These calculated values have been blurred a little, so none is exact.

System: I-42d ZnSiAs2(110) on Ia-3 La2O3(110); functional: approximate r2SCAN+rVV10 with HSE06 band edges; ΔE$_{c}$ (ZnSiAs$_{2}$ relative to La$_{2}$O$_{3}$): about 0.35 eV.
Note on F-43m cadmium sulfide (110)/I-42d zinc silicon arsenide (101): ΔE$_{c}$ (CdS relative to ZnSiAs$_{2}$) with approximate r2SCAN+rVV10 with HSE06 band edges is -1.09 eV.
Approximate r2SCAN+rVV10 with HSE06 band edges predicts the ΔE$_{c}$ (InSb relative to BiO$_{2}$) for F-43m indium antimonide (110)/C2/c bismuth dioxide (11-1) to be about -0.6 eV.
Within the approximate r2SCAN+rVV10 with HSE06 band edges approximation, the ΔE$_{c}$ (ZnSiAs$_{2}$ relative to CaMg$_{2}$Bi$_{2}$) for I-42d zinc silicon arsenide (110)/P-3m1 CaMg$_{2}$Bi$_{2}$(0001) takes the value about 0.46 eV.
The entry for R-3m CdCN2(01-12) on P63mc CdS(10-10) records the approximate r2SCAN+rVV10 with HSE06 band edges ΔE$_{c}$ (CdCN$_{2}$ relative to CdS) as about 1.41 eV.
The predicted ΔE$_{c}$ (InSiTe$_{3}$ relative to Sr$_{2}$PdO$_{3}$) for P-31m InSiTe$_{3}$(0001)/Immm Sr$_{2}$PdO$_{3}$(001), using approximate r2SCAN+rVV10 with HSE06 band edges, is -1.03 eV.
This section concerns P-3m1 tin diselenide (0001)/R-3c iridium trifluoride (0001), whose ΔE$_{c}$ (SnSe$_{2}$ relative to IrF$_{3}$) in approximate r2SCAN+rVV10 with HSE06 band edges is -1.13 eV.
